Machine-learning estimates for possibly hypothetical materials (not first-principles results)

Rh(001) in contact with Al-terminated LiAlO2(101) (γ-LiAlO2 type); ML-r²SCAN+rVV10 (remark: this method failed a lab check); reversible work per unit area to separate the interface into two free surfaces 1.82 J/m^2
K(110) in contact with Al2O3(100) (β-gallia structure); ML-r²SCAN+rVV10 (remark: this method failed a lab check); reversible work per unit area to separate the interface into two free surfaces 0.23 J/m^2
Ce(001) on Ta-ended Ta2N(10−11) (ε-Fe2N structure); ML-r²SCAN+rVV10 (remark: this method failed a lab check); reversible work per unit area to separate the interface into two free surfaces 3.59 J/m^2
Ni(001) on V2C(111) (ζ-Fe2N structure); ML-r²SCAN+rVV10 (remark: this method failed a lab check); reversible work per unit area to separate the interface into two free surfaces 4.30 J/m^2
K(110) in contact with Al-terminated Ti2AlN(0001) (211 MAX type); ML-r²SCAN+rVV10 (remark: this method failed a lab check); reversible work per unit area to separate the interface into two free surfaces 0.81 J/m^2
Pd(001) on VSi2(0001) (C40 structure); ML-r²SCAN+rVV10 (remark: this method failed a lab check); reversible work per unit area to separate the interface into two free surfaces 4.58 J/m^2
CuPd(110) in contact with B-terminated W2B(001) (CuAl2 type); ML-r²SCAN+rVV10 (remark: this method failed a lab check); reversible work per unit area to separate the interface into two free surfaces 3.84 J/m^2
Re(0001) in contact with B-terminated HfB2(0001) (aluminium diboride type); ML-r²SCAN+rVV10 (remark: this method failed a lab check); reversible work per unit area to separate the interface into two free surfaces 5.61 J/m^2
Sn(100) in contact with LaAlO3(11−20) (rhombohedral perovskite type); ML-r²SCAN+rVV10 (remark: this method failed a lab check); reversible work per unit area to separate the interface into two free surfaces 0.75 J/m^2
Sr(111) on Ta2C(01−12) (anti-CdI2 structure); ML-r²SCAN+rVV10 (remark: this method failed a lab check); reversible work per unit area to separate the interface into two free surfaces 1.92 J/m^2
Cu3Au(111) in contact with NiGe(111) (MnP type); ML-r²SCAN+rVV10 (remark: this method failed a lab check); reversible work per unit area to separate the interface into two free surfaces 2.51 J/m^2
Ir(001) in contact with VSi-terminated V3Si(001) (A15 type); ML-r²SCAN+rVV10 (remark: this method failed a lab check); reversible work per unit area to separate the interface into two free surfaces 5.93 J/m^2